CoNbTaW (space group F-43m) by ML-r2SCAN => net spin moment 0.280 μB/atom
I6In2Li (space group C2/c) by ML-HSE06 => predicted E_g^dir 1.98 eV
niobium dioxyfluoride (space group Cc) by ML-r2SCAN => maximum thickness-shear electromechanical coupling coefficient k² 30.9 %
AuRhTe4 (space group P63/mcm) by ML-r2SCAN+rVV10 => vibrational free energy at 298 K -51 meV atom⁻¹